Rough figures, taken from calculations and perturbed at random

approximate HSE06 predicts that a F–Mg defect pair (FO–MgTi) in rutile (titanium dioxide) (remark: sensitive to the host's soft mode; the host may rearrange around F_O–Mg_Ti(+1)) has a (+/-) CTL below the CBM of 2.46 eV.